Estimates from a network trained on simulations for possibly hypothetical materials.

When SrAg2Si (space group Cmcm) is calculated with ML-r²SCAN, the enthalpy of formation is -0.24 eV/atom.
When Ba6Sn7Sb7Ir4 (space group Cmmm) is calculated with ML-r²SCAN, the enthalpy of formation is -0.69 eV/atom.
We ran ML-r2SCAN+rVV10 on Ba3Pd4Al2 (space group C2/m) and found that its enthalpy of formation is -0.64 eV/atom.
When Ca2MgAsP (space group Cmc2_1) is calculated with ML-r²SCAN, the enthalpy of formation is -1.26 eV/atom.